Surrogate-model predictions

compound, symmetry, case, theory, remark, result
Al2O3, C2/m, "Nb migration by the interstitial mechanism, θ-phase, charge +5", ML-HSE06, -, migration barrier 2.19 eV
alpha-quartz SiO2, P3221, B on Si's site next to Ca on Si's site, ML-estimated HSE06, -, "binding energy E_b (B_{Si}^{0} + Ca_{Si}^{+} → (B_{Si}–Ca_{Si})^{+}, positive if bound) 2.09 eV"
rhombohedral perovskite lanthanum aluminate, -, Cd_{Al}–V_{O} pair, surrogate HSE06, shallow levels aren't counted, ε(2+/+) − E_v 0.39 eV
baddeleyite-type hafnium oxide, -, S_{O}–Na_{i} pair, ML-estimated HSE06, -, "binding energy E_b (S_{O}^{0} + Na_{i}^{0} → (S_{O}–Na_{i})^{0}, positive if bound) 0.34 eV"
GaN (gallium nitride), -, Br_{N}–S_{N} pair, ML-predicted HSE06, shallow levels aren't counted, E_c − ε(3+/+) 0.67 eV
BeO, P63mc, "Au migration by the interstitial mechanism, wurtzite, charge -1", ML-HSE06, -, migration barrier 0.78 eV
InGaZnO4 (IGZO), No. 10, "Y_{Zn}–In_{i} pair, an ordered alloy", ML-predicted HSE06, shallow levels aren't counted, E_c − ε(+/0) 0.1 eV
4H-SiC, P63mc, Al on Si's site next to Cd on C's site, ML-HSE06, shallow levels aren't counted, E_c − ε(2+/+) 3.09 eV
Si (silicon), -, Au_{Si}–N_{i} pair, estimated HSE06, -, "binding energy E_b (E_F at midgap, positive if bound) 1.46 eV"
zinc-blende ZnS, F-43m, Ca on Zn's site next to interstitial Be, surrogate HSE06, -, "binding energy E_b (neutral pair from neutral constituents, positive if bound) 0.25 eV"
anatase titanium dioxide, -, Ge_{Ti}–F_{i} pair, estimated HSE06, shallow levels aren't counted, ε(+/0) − E_v 0.82 eV
ordered Hf0.5Zr0.5O2, No. 7, "As_{Hf}–W_{Hf} pair, an ordered alloy", ML-estimated HSE06, -, "binding energy E_b (As_{Hf}^{-} + W_{Hf}^{0} → (As_{Hf}–W_{Hf})^{-}, positive if bound) 0.15 eV"